The numbers that follow are not calculations or measurements: all are machine-learned estimates of what the specified method would give. Some random noise has been added.

The table lists the ML-estimated r2SCAN interfacial segregation energy for the H interstitial at the plane of contact between amorphous Al0.8Y0.2O1.5 and Ge(001) (remark: an idealized interface; a learned potential made the glass) as -1.6 eV.
At the ML-estimated r2SCAN level, the best-site segregation energy for the Sn (white tin)/Si(001) heterointerface hosting the Cu_i defect (remark: an idealized interface) is -1.3 eV.
As for the Ge-on-Si substitution at an interface site in the Mo3Ge/Si(111) stack (remark: an idealized interface), the bulk-to-interface segregation energy with ML-estimated r2SCAN comes out at about 0.1 eV.
Density functional theory with ML-estimated r2SCAN puts the dopant segregation energy for interstitial Na at the boundary between Si(001) and a film of Ni3Ge (Cu3Au type) (remark: an idealized interface) at about -2.28 eV.
The ML-estimated r2SCAN interfacial segregation energy (energy at the preferred interface site, taking the semiconductor interior as zero) for substitutional P on the Si site at the plane of contact between Sr and Si(001) (remark: an idealized interface) is -0.78 eV.
Going by ML-estimated r2SCAN, the dopant segregation energy (best interface site relative to the semiconductor interior, negative if the interface is preferred) for the Ru_i defect in the interfacial region of IrGe (MnP type)/SiGe(110) (remark: an idealized interface) should be about -2.2 eV.
